* SrCaHgF6 (P-31c): ML-HSE06 electronic permittivity 2.17
* rhombohedral Na3AsO4·3H2O (#146): ML-r2SCAN electronic permittivity 2.32
* In0.6875Al0.3125As/In0.25Al0.6875Ga0.0625As on InP(001): ML-HSE06 + SOC (remark: this method failed a lab check) electron barrier from the first layer into the second 0.52 eV
* Ge3Pt on Al2O3: ML-r2SCAN (remark: a learned potential made the glass) unrelaxed work of separation 0.80 J/m²
* Si2(CN2)N2 (Aea2), Al on Si's site: ML-r2SCAN with HSE06 band edges (remark: further charges may be stable) transition level above valence band (0/-1) 1.27 eV
* Fm-3m LiCl(100) on P-3m1 ZrS2(0001): ML-r2SCAN+rVV10 (remark: this method failed a lab check) work of separation 0.22 J/m²
* Ni6Cd3Sb2 (C2/m): ML-r2SCAN energy of formation -0.07 eV/atom
* BaNiPd6 (C2/m): ML-r2SCAN energy of formation -0.20 eV/atom